compound  space group  system  theory  remark  result
amorphous Bi57Nb24Hf19 oxide  -  -  ML-DFT (r2SCAN)  a learned potential made the glass  static dielectric constant ε_0 26
Fm-3m NaCl(110) on Pm-3m RbAu(110)  -  -  ML-r2SCAN+rVV10 with HSE06 band edges  -  valence-band offset (NaCl minus RbAu) -4.2 eV
junction between AlAs0.875P0.125 and Zn0.8125Mg0.1875S0.6875Te0.3125 on a (001) Zn0.25Mg0.75S substrate  -  -  ML-HSE06+SOC  this method failed a lab check  valence-band offset (AlAs0.875P0.125 minus Zn0.8125Mg0.1875S0.6875Te0.3125) 0.2 eV
rhenium(0001)/single-layer germanium selenide contact  -  -  ML-r2SCAN+rVV10  -  W_ad (unrelaxed) 2.7 J m-2
In0.5Ga0.5P/Al0.3125Ga0.6875As0.625P0.375 on GaAs(001)  -  -  ML-HSE06+SOC  this method failed a lab check  conduction-band offset (Al0.3125Ga0.6875As0.625P0.375 minus In0.5Ga0.5P) 0.1 eV
a-HfO2-Na2O-BaO (22.7 mol% Na2O and 13.5 mol% BaO, balance HfO2)  -  -  ML-r2SCAN+rVV10  a learned potential made the glass  formation energy per atom -3.2 eV per atom
rhombohedral nickel manganese fluoride NiMnF6(01-12)  R-3, #148  from the bulk band edges  ML-r2SCAN+U  -  ionization potential (IP) 9.7 eV
orthorhombic intermetallic Sr3Ca9Al12Zn32  Immm, #71  -  ML-DFT (r2SCAN)  -  formation enthalpy -0.3 eV per atom
orthorhombic iridium sulfide IrS2  Pnma, #62  point defect N(S), growth conditions giving the lowest defect formation energy  ML-r2SCAN with HSE06 band edges  further charges may be stable  E_form (E_F at midgap) 2.9 eV
trigonal Li6GeMgGa4F24  P312, #149  -  ML-hybrid DFT (HSE06)  -  predicted energy band gap 8.4 eV
Al2In3Pt4Au6  Pmmn  -  ML-DFT (r2SCAN)  -  predicted energy band gap 0.0 eV
a-Se30Pb28Nb27Sb15  -  -  ML-r2SCAN+rVV10  a learned potential made the glass  modulus of elasticity 39 GPa